Formula	Space group	Functional	Cohesive energy [eV/atom]
cubic MnCu$_4$Sn	F-43m	ML-r2SCAN meta-GGA	3.70
Fe2CuSbOsS5	C2/c	ML-r2SCAN meta-GGA	4.28
orthorhombic LaSc$_2$Au$_{10}$	Fmmm	ML-r2SCAN meta-GGA	4.15
trigonal KMnTc$_2$O$_8$	P-3	ML-r2SCAN meta-GGA	4.99
trigonal MgTiSiCO$_7$	P-3m1	ML-r2SCAN meta-GGA	6.11
hexagonal InTa$_7$O$_{19}$	P-6c2	ML-r2SCAN meta-GGA	7.13
Sr3Ca3Ga4	Amm2	ML-r2SCAN meta-GGA	2.66
trigonal Ba$_2$GeS$_3$	P-3m1	ML-r2SCAN+rVV10	4.58
TaC2Co2NiB3	Pnma	ML-r2SCAN meta-GGA	6.42
ReCo3Si4	R3	ML-r2SCAN meta-GGA	5.42
triclinic C$_{16}$H$_{16}$CuN$_2$O$_5$	P-1	ML-r2SCAN+rVV10	5.01
hexagonal Ga$_5$Au	P-62m	ML-r2SCAN meta-GGA	2.80
cubic Sn$_3$Te$_6$Ir$_4$	P4$_3$32	ML-r2SCAN+rVV10	4.59
monoclinic AuInHfO$_5$	Cc	ML-r2SCAN+rVV10	5.48
monoclinic Mn$_4$GeSe$_8$	Cm	ML-r2SCAN meta-GGA	3.44
triclinic Gd$_2$YS$_3$BrF$_2$	P1	ML-r2SCAN+rVV10	5.79
Li6HfAg	P-6m2	ML-r2SCAN+rVV10	2.38
rhombohedral MgNiRh$_2$	R-3	ML-r2SCAN meta-GGA	4.48
Sc3MgIr2	P4/mmm	ML-r2SCAN meta-GGA	5.48
tetragonal KCu$_4$Si$_3$Te$_3$Se$_3$	P4/mmm	ML-r2SCAN meta-GGA	3.52
Sn2In4Al3	Fmmm	ML-r2SCAN meta-GGA	2.83
tetragonal Zn$_3$AlAs$_3$	P-4m2	ML-r2SCAN+rVV10	2.87
triclinic AlAgB$_8$Te$_2$Se$_8$	P-1	ML-r2SCAN meta-GGA	4.29
CsK3MgMn3W4O18	P-1	ML-r2SCAN meta-GGA	5.60